## orthorhombic Cu₅SnAs₂ (space group Immm, #71)
ML-r²SCAN results
Poisson coefficient: 0.374

## BaLaSbO5 (space group P-1)
ML-r²SCAN results
Poisson coefficient: 0.298

## rhombohedral VGa₄PdAu₃ (space group R3, #146)
ML-r²SCAN results
Poisson coefficient: 0.362

## tetragonal Be₂Cu₃AgB₂S₈ (space group I-4, #82)
ML-r²SCAN results
Poisson coefficient: 0.325

## Ba2NbN3 (space group Cmc21)
ML-r²SCAN results
Poisson coefficient: 0.340

## tetragonal CaPrZn₂ (space group P4/mmm, #123)
ML-r²SCAN results
Poisson coefficient: 0.243

## hexagonal Zr₃MnNiCuAl₃ (space group P-6, #174)
ML-r²SCAN results
Poisson coefficient: 0.258

## orthorhombic Y₃RuO₇ (space group Amm2, #38)
ML-r²SCAN results
Poisson coefficient: 0.259

## cubic Ba₂CrTaO₆ (space group Fm-3m, #225)
ML-r²SCAN+U results
Poisson coefficient: 0.234

## Fe2In (space group P-62m)
ML-r²SCAN results
Poisson coefficient: 0.345

## tetragonal Sc₄HfV₅ (space group P4/mmm, #123)
ML-r²SCAN results
Poisson coefficient: 0.268

## orthorhombic ordered MnSb₄Te₆Se₀.₅S₀.₅ (space group Pnnm, #58)
ML-r²SCAN+rVV10 results
Poisson coefficient: 0.250

## ZrAuGaSn (space group Pmmm)
ML-r²SCAN results
Poisson coefficient: 0.340

## monoclinic Ga₂Ni₅ (space group C2/c, #15)
ML-r²SCAN results
Poisson coefficient: 0.351

## monoclinic Cd₃Ni₃As₂P₄O₂₁ (space group Cm, #8)
ML-r²SCAN+U results
Poisson coefficient: 0.312

## C2H13NO12Se2Re (space group P-1)
ML-r²SCAN+rVV10 results
Poisson coefficient: 0.286

## tetragonal LaAuZn₂ (space group I4/mmm, #139)
ML-r²SCAN results
Poisson coefficient: 0.396

## monoclinic MnH₂I₂ (space group C2/m, #12)
ML-r²SCAN+U+rVV10 results
Poisson coefficient: 0.269

## cubic SrMg₆Ti (space group Fm-3, #202)
ML-r²SCAN results
Poisson coefficient: 0.254

## orthorhombic TiHf₂Si₆ (space group C222, #21)
ML-r²SCAN results
Poisson coefficient: 0.173

## C16H24Br2As2O4 (space group P-1)
ML-r²SCAN+rVV10 results
Poisson coefficient: 0.288

## monoclinic La₂ZnFe₂Cu₃Ni₈ (space group Pm, #6)
ML-r²SCAN results
Poisson coefficient: 0.332

## monoclinic La₈PtZn₂ (space group C2/m, #12)
ML-r²SCAN results
Poisson coefficient: 0.346

## SrRuSn3 (space group I4mm)
ML-r²SCAN results
Poisson coefficient: 0.374